Surrogate-model predictions

estimated HSE06 predicts that the Ag_Zn-Nb_Zn complex in zinc-blende ZnS (F-43m) has a neutral binding energy of 2.47 eV.
ML-predicted HSE06 predicts that Cu on Hf's site next to Sn on Hf's site in hafnon, HfSiO4 has a binding energy of the complex formed via Cu_Hf(-1) + Sn_Hf(0) → Cu_Hf–Sn_Hf(-1) of 0.19 eV.